Surrogate-model predictions

With estimated r²SCAN+rVV10, we obtain for the C40 NbGe2 (10-11)/tetragonal FePt (100) interface a W_sep of 3.8 J/m^2. Calculations on Cmcm NbB(010) on Pm-3m Ca3PN(100) with estimated r²SCAN+rVV10 (remark: this method failed a lab check: work of separation) yield a W_sep of 2.1 J/m^2. Calculations on the rock-salt ThP (100)/fcc Au (110) interface with estimated r²SCAN+rVV10 yield a W_sep of 2.4 J/m^2. With estimated r²SCAN+rVV10, we obtain for the Ga (010)/GaN (10−10) interface (remark: this method failed its lab check) a W_sep of 2 J/m^2. With estimated r²SCAN+rVV10, we obtain for the cubic CaTe (100)/orthorhombic CsCuO (100) interface a W_sep of 0.6 J/m^2. With estimated r²SCAN+rVV10, we obtain for the Sr (111)/CoSi2 (111) interface (remark: this method has passed no lab check, and failed one on pairs that react) a W_sep of 2.2 J/m^2. With estimated r²SCAN+rVV10, we obtain for Fm-3m Mg2Si(110) on F-43m ZnSe(110) a W_sep of 0.7 J/m^2. With estimated r²SCAN+rVV10, we obtain for I4/m Ba2CaWO6(110) on P4/nmm PbClF(001) a W_sep of 0.7 J/m^2.